Estimates for ideal, clean interfaces

formula & functional & remark & work of separation W_sep [J m-2] \\
\hline
hexagonal AlN (0001)B/orthorhombic FeAs2 (001) junction & surrogate r2SCAN+rVV10 & - & 2.57 \\
cubic Ta (111)/cubic CaS (100) junction & surrogate r2SCAN+rVV10 & this method failed a lab check: work of separation & 1.63 \\
cubic PbSe (111)/orthorhombic SrCO3 (101) junction & surrogate r2SCAN+rVV10 & - & 0.27 \\
hexagonal ZrTe (11-20)/monoclinic YNbO4 (010) junction & surrogate r2SCAN+rVV10 & this method failed a lab check: work of separation & 0.75 \\
hexagonal WC (10-11)/orthorhombic BaAg2 (011) junction & surrogate r2SCAN+rVV10 & - & 1.81 \\
cubic Li2Se (111)/trigonal CaZn2As2 (0001) junction & surrogate r2SCAN+rVV10 & - & 0.97 \\
tetragonal Ba2ZnN2 (001)/orthorhombic Ca2Si (100) junction & surrogate r2SCAN+rVV10 & - & 1.23 \\
Pm-3m PrHg(111) on Fm-3m SrF2(111) & surrogate r2SCAN+rVV10 & this method failed a lab check: work of separation & 0.58 \\
tetragonal Sn (110)/monoclinic Ni3Sn4 (100) junction & surrogate r2SCAN+rVV10 & - & 2.45 \\
orthorhombic V6Si5 (110)/cubic FeNi3 (111) junction & surrogate r2SCAN+rVV10 & - & 4.71 \\
cubic PtSn2 (111)/cubic Al (110) junction & surrogate r2SCAN+rVV10 & - & 1.49 \\
Cmcm Pd3Te2(110) on C2/m Ni3Sn4(20-1) & surrogate r2SCAN+rVV10 & - & 2.2 \\